Machine-learning estimates, not calculations

ML-r²SCAN+rVV10 run on Cs(111)/Sb2Te3(0001) interface (remark: this method failed a lab check: work of separation) finished: W_sep = 0.66 J m-2
ML-r²SCAN+rVV10 run on PtSn(10-10)/MgO2H2(0001) interface (remark: this method failed a lab check: work of separation) finished: W_sep = 0.35 J m-2
ML-r²SCAN+rVV10 run on VNi3(101)/Bi2SiO5(110) interface (remark: this method failed a lab check: work of separation) finished: W_sep = 2.84 J m-2
ML-r²SCAN+rVV10 run on Hf5Al3N(0001)/Ti2O(0001) interface finished: W_sep = 4.28 J m-2